Calculated results with some random noise added

crystal & space group & system & theory & remark & result \\
\hline
cubic carbon & #227 & substitutional aluminum (Al(C)) & approximate HSE06 & - & transition level above valence band (+1/0) -0.27 eV \\
β-silicon nitride & - & phosphorus diffusing interstitially, charge state -1 & approximate HSE06 & - & migration barrier (along [0 0 1]) 0.6 eV \\
sapphire (alumina) & - & complex of a titanium-on-aluminum substitution and a carbon-on-oxygen substitution (Ti(Al)–C(O)) & approximate HSE06 & C_O–Ti_Al(-3) has rearranged away from the named sites & binding energy (positive if they attract) (C_O(-2) + Ti_Al(-1) → C_O–Ti_Al(-3)) -1.07 eV \\
m-hafnium oxide & - & complex of a tin-on-hafnium substitution and a scandium-on-hafnium substitution (Sn(Hf)–Sc(Hf)) & approximate HSE06 & - & binding energy (positive if they attract) (Sc_Hf(0) + Sn_Hf(0) → Sc_Hf–Sn_Hf(0)) 0.08 eV \\
4H-silicon carbide & #186 & complex of a carbon-site vacancy and a phosphorus-on-silicon substitution (V(C)–P(Si)) & approximate HSE06 & - & transition level above valence band (0/-1) 2.56 eV \\
monoclinic zirconia & #14 & lanthanum-on-zirconium substitution (La(Zr)) & approximate HSE06 & - & transition level above valence band (0/-1) 1.04 eV \\
h-BN & P63/mmc & Mg on B's site next to a vacancy of N & approximate HSE06 & - & transition level above valence band (-1/-2) 4.91 eV \\
bixbyite indium oxide & - & complex of a fluorine interstitial and a nitrogen-on-oxygen substitution (F(i)–N(O)) & approximate HSE06 & N_O–F_i(0) can rearrange into a lower defect; the host may rearrange around N_O–F_i(0); N_O–F_i can rearrange into a lower defect & transition level below conduction band (0/-1) 0.34 eV \\
wurtzite gallium nitride & #186 & complex of a lithium-on-gallium substitution and an indium-on-gallium substitution (Li(Ga)–In(Ga)) & approximate HSE06 & - & transition level above valence band (0/-1) 0.43 eV \\
diamond cubic silicon & #227 & complex of substitutional platinum and substitutional indium (Pt(Si)–In(Si)) & approximate HSE06 & - & transition level above valence band (0/-1) 0.48 eV \\
germanium-I & - & complex of a fluorine interstitial and substitutional antimony (F(i)–Sb(Ge)) & approximate HSE06 & - & binding energy (positive if they attract) (between neutral defects) 1.17 eV \\
A-type lanthanum oxide & - & complex of a zirconium-on-lanthanum substitution and an yttrium-on-lanthanum substitution (Zr(La)–Y(La)) & approximate HSE06 & a level of Y_La(-1) may be missing & binding energy (positive if they attract) (Fermi level at the conduction band's bottom) -0.27 eV \\
α-quartz germanium dioxide & - & copper diffusing interstitially, charge state +1 & approximate r2SCAN & - & migration barrier (along [0 0 1]) 0.03 eV \\
monoclinic IGZO & #10 & complex of a fluorine-on-oxygen substitution and a fluorine-on-oxygen substitution (F(O)–F(O)), ordered alloy structure & approximate HSE06 & - & binding energy (positive if they attract) (between neutral defects) -0.04 eV \\
β-gallium oxide & - & zirconium diffusing interstitially, charge state +4 & approximate r2SCAN & In r2SCAN a form with the displaced host atom further from the guest, or the host further rearranged, lies up to 0.2 eV below the lowest compact form & migration barrier (along [0 1 0]) 1.05 eV \\
anatase titanium dioxide & - & iron diffusing interstitially, charge state +3, unpaired electrons: 5 & approximate HSE06 & - & migration barrier (in all three dimensions) 0.87 eV \\